Al3Ga4Pd4 (space group Imm2); ML-r²SCAN; plasma frequency 5.01 eV
NbRu2Ge (space group I4/mmm); ML-r²SCAN, from the Fermi surface; mean plasma frequency 4.36 eV
La2Sb4IrPd2Rh (space group P4mm); ML-r²SCAN; plasma frequency 3.62 eV
Pd3PtIn3Sb (space group R3); ML-r²SCAN; plasma frequency 4.09 eV